Learned estimates of DFT results for real and hypothetical materials

When a film of Ni3Sn4 on ZnTe(001) is calculated with ML-r²SCAN with HSE06 band edges (remark: this method failed a lab check), the hole barrier is 0.69 eV.

When VSi2 on β-Ga2O3(010) is calculated with ML-r²SCAN with HSE06 band edges (remark: this method failed a lab check), the hole barrier is 3.90 eV.

When a film of LaOs2 on β-Ga2O3(-201) is calculated with ML-r²SCAN with HSE06 band edges (remark: this method failed a lab check), the hole barrier is 4.41 eV.

When Yb3Si5 on 3C-SiC(110) is calculated with ML-r²SCAN with HSE06 band edges (remark: this method failed a lab check), the hole barrier is 1.62 eV.

We ran ML-r²SCAN with HSE06 band edges on a film of TiB on GaN(10-10) (remark: this method failed a lab check) and found that its hole barrier is 2.42 eV.

When a film of OsO2 on Si(111) is calculated with ML-r²SCAN with HSE06 band edges (remark: this method failed a lab check), the hole barrier is 0.66 eV.

We ran ML-r²SCAN with HSE06 band edges on a film of Nb5Si3 on AlSb(110) (remark: this method failed a lab check) and found that its hole barrier is 0.68 eV.

When a film of Ir on AlGaN2(0001) is calculated with ML-r²SCAN with HSE06 band edges (remark: this method failed a lab check), the hole barrier is 1.45 eV.

When PtBi2 on ZnTe(001) is calculated with ML-r²SCAN with HSE06 band edges (remark: this method failed a lab check), the hole barrier is 0.64 eV.

When VNi2Ga on AlN(0001) is calculated with ML-r²SCAN with HSE06 band edges (remark: this method failed a lab check), the hole barrier is 3.16 eV.

When a film of LaIr2 on ZnO(10-10) is calculated with ML-r²SCAN with HSE06 band edges (remark: this method failed a lab check), the hole barrier is 2.69 eV.

When Zr2Ag on AlGaAs2(110) is calculated with ML-r²SCAN with HSE06 band edges (remark: this method failed a lab check), the hole barrier is 1.02 eV.

When a film of ScNiSi on 3C-SiC(100) is calculated with ML-r²SCAN with HSE06 band edges (remark: this method failed a lab check), the hole barrier is 1.78 eV.

We ran ML-r²SCAN with HSE06 band edges on ScPd3 on AlSb(001) (remark: this method failed a lab check) and found that its hole barrier is 0.64 eV.

We ran ML-r²SCAN with HSE06 band edges on CoGa3 on F-terminated diamond(110) (remark: this method failed a lab check) and found that its hole barrier is 4.38 eV.

We ran ML-r²SCAN with HSE06 band edges on a film of V5Si3 on H-terminated diamond(111) (remark: this method failed a lab check) and found that its hole barrier is 0.52 eV.

We ran ML-r²SCAN with HSE06 band edges on Nb3Ga2 on GaAs(001) (remark: this method failed a lab check) and found that its hole barrier is 0.63 eV.

We ran ML-r²SCAN with HSE06 band edges on a film of YGa2 on 4H-SiC(0001) (remark: this method failed a lab check) and found that its hole barrier is 1.89 eV.

When MnSi on GaAs(001) is calculated with ML-r²SCAN with HSE06 band edges (remark: this method failed a lab check), the hole barrier is 0.59 eV.

We ran ML-r²SCAN with HSE06 band edges on a film of Ti5Si3 on N-terminated diamond(110) (remark: this method failed a lab check) and found that its hole barrier is 2.65 eV.

When a film of CuTe on diamond(100) is calculated with ML-r²SCAN with HSE06 band edges (remark: this method failed a lab check), the hole barrier is 1.13 eV.

We ran ML-r²SCAN with HSE06 band edges on a film of LaSn3 on AlGaN2(10-10) (remark: this method failed a lab check) and found that its hole barrier is 2.40 eV.

We ran ML-r²SCAN with HSE06 band edges on a film of AuGa on AlSb(110) (remark: this method failed a lab check) and found that its hole barrier is 0.50 eV.

We ran ML-r²SCAN with HSE06 band edges on a film of Hf4CuSi4 on β-Ga2O3(-201) (remark: this method failed a lab check) and found that its hole barrier is 4.48 eV.

When a film of BaGe on Ge(100) is calculated with ML-r²SCAN with HSE06 band edges (remark: this method failed a lab check), the hole barrier is 0.14 eV.

We ran ML-r²SCAN with HSE06 band edges on a film of NbSn2 on InAlP2(110) (remark: this method failed a lab check) and found that its hole barrier is 1.07 eV.

We ran ML-r²SCAN with HSE06 band edges on Ti3Au on N-terminated diamond(111) (remark: this method failed a lab check) and found that its hole barrier is 3.43 eV.

When Ca on β-Ga2O3(100) is calculated with ML-r²SCAN with HSE06 band edges (remark: this method failed a lab check), the hole barrier is 4.17 eV.

When a film of VIr on GaSb(110) is calculated with ML-r²SCAN with HSE06 band edges (remark: this method failed a lab check), the hole barrier is 0.23 eV.

We ran ML-r²SCAN with HSE06 band edges on a film of CoIn2 on Si(111), with N segregated at the interface (remark: this method failed a lab check) and found that its hole barrier is 0.50 eV.

When a film of V3Ir on BAs(110) is calculated with ML-r²SCAN with HSE06 band edges (remark: this method failed a lab check), the hole barrier is 0.38 eV.

When a film of ZrGa2 on AlGaN2(0001) is calculated with ML-r²SCAN with HSE06 band edges (remark: this method failed a lab check), the hole barrier is 2.75 eV.